Estimates, from a fitted model

Regarding Sn0.06V0.94, its ML-estimated elastic stiffness constant C44 is 39.5 gigapascals.